Predictions of a model fitted to DFT for possibly hypothetical materials (not simulated directly):

amorphous Hf55Cu22Y18Si5 oxide
functional: ML-r²SCAN+rVV10
remark: a learned potential made the glass
E_form: -3.3 eV per atom

MgCa3O4 [Pmn21]
functional: ML-r²SCAN
bulk modulus B_0: 95 GPa

tetragonal Nb5Ga2Sb(101) surface [No. 140]
functional: ML-r²SCAN
vacuum work function: 4.0 eV

Os (0001)/KTaO3 (110) (cubic perovskite type) interface
functional: ML-r²SCAN+rVV10 with HSE06 band edges
Schottky barrier Φ_n: 0.0 eV

Pt3Sn (111)/Li2O (111) (antifluorite type) interface
functional: ML-r²SCAN+rVV10 with HSE06 band edges
Schottky barrier Φ_n: 5.1 eV

KNbO3/PbTiO3 interface on a (001) NdScO3 substrate
functional: an ML model of a dielectric-dependent hybrid with spin–orbit coupling
remark: this method failed a lab check
ΔE_c (second layer relative to the first layer): 0.4 eV

monoclinic CrSbS3 [No. 12]
functional: ML-r²SCAN
electronic part of the relative permittivity (ε_el): 11

tetragonal Lu5Ti6C4N7 [No. 98]
functional: ML-r²SCAN
remark: without LO-TO splitting
highest optical phonon frequency at Γ: 779 cm^-1